Estimates for ideal, clean interfaces

Compound, Functional, Remark, Work of separation [J/m²]
P63/mmc La(0001) on R-3m Ba3As2O8(0001), ML-predicted r²SCAN+rVV10, this method failed a lab check: work of separation, 0.7
NaInSe2(11-20) with a BaSnO3(110) overlayer, ML-predicted r²SCAN+rVV10, -, 1.4
KMgF3(100) with a Rb2S(110) overlayer, ML-predicted r²SCAN+rVV10, -, 0.5
BaHI(001) with a Li(110) overlayer, ML-predicted r²SCAN+rVV10, this method failed a lab check: work of separation, 0.3
FeF2(110) with a TlInSe2(110) overlayer, ML-predicted r²SCAN+rVV10, -, 0.8
AlInAs2(112) [zincblende (110)] with a CuAu3(110) overlayer, ML-predicted r²SCAN+rVV10, this method failed a lab check: work of separation, 1.7
MgAl2Se4(0001) with a ScAlN2(110) [wurtzite (10-10)] overlayer, ML-predicted r²SCAN+rVV10, -, 0.4
CrSi2(10-10) with a CsBr(110) overlayer, ML-predicted r²SCAN+rVV10, -, 1
Cu3VS4(110) with a Pd4S(100) overlayer, ML-predicted r²SCAN+rVV10, this method failed a lab check: work of separation, 1.8
Rb2TeCl6(100) with a TaC(100) overlayer, ML-predicted r²SCAN+rVV10, this method failed a lab check: work of separation, 0.4
P63mc BeO(0001)A on R-3m Sr3P2O8(0001), ML-predicted r²SCAN+rVV10, -, 2.3
Bi2Ir2O7(111) with a body-centered cubic W(100) overlayer, ML-predicted r²SCAN+rVV10, -, 4.5
t-HfO2(101) with a NbSb2(10-1) overlayer, ML-predicted r²SCAN+rVV10, this method failed a lab check: work of separation, 0.4
Si(100) with a K2UO4(001) overlayer, ML-predicted r²SCAN+rVV10, -, 0.3
TaSi2(10-11) with an Ag(100) overlayer, ML-predicted r²SCAN+rVV10, -, 2.2
CoSi(111) with a NbAu2(10-10) overlayer, ML-predicted r²SCAN+rVV10, -, 4.4
I4/mmm La2O2Te(103) on R-3m RbHoS2(10-14), ML-predicted r²SCAN+rVV10, -, 1
Fm-3m LaS(100) on P42/mnm TaO2(100), ML-predicted r²SCAN+rVV10, -, 1.2
Co2AlSi2(0001) with a Ta2Se3(10-1) overlayer, ML-predicted r²SCAN+rVV10, -, 0.6
KNdS2(10-11) with a WB(001) overlayer, ML-predicted r²SCAN+rVV10, this method failed a lab check: work of separation, 0.6
ZnSe(111)B with a RuAl2(001) overlayer, ML-predicted r²SCAN+rVV10, -, 1.1
TiN(001)/Y2Si2O7(110), ML-predicted r²SCAN+rVV10, this method failed a lab check: a work of adhesion's change between two substrates, 1
NbTe2(20-1) with a Ho(0001) overlayer, ML-predicted r²SCAN+rVV10, -, 2.1
Ba2PbO4(001) with a Sc2O2S(0001) overlayer, ML-predicted r²SCAN+rVV10, -, 1
Ba3P4(110) with a FePt(001) overlayer, ML-predicted r²SCAN+rVV10, this method failed a lab check: work of separation, 2.2
NbSb2(10-1) with a LaRu2(111) overlayer, ML-predicted r²SCAN+rVV10, -, 2.2
Ca3SiO(110) with an AuSn4(001) overlayer, ML-predicted r²SCAN+rVV10, this method failed a lab check: work of separation, 1.5
Pt3Si(11-1) with a Be(0001) overlayer, ML-predicted r²SCAN+rVV10, -, 3.6
P42/mnm CrO2(110) on C2/m CuAl(11-2), ML-predicted r²SCAN+rVV10, -, 2.4
I4/mcm W2B(001) on P-43m Cu3TaS4(110), ML-predicted r²SCAN+rVV10, this method failed a lab check: work of separation, 2.4
CaPdF6(01-12) with an Al(111) overlayer, ML-predicted r²SCAN+rVV10, this method failed a lab check: work of separation, 4.6
P-3m1 Co2AlSi2(11-20) on Fm-3m Al(110), ML-predicted r²SCAN+rVV10, -, 2.3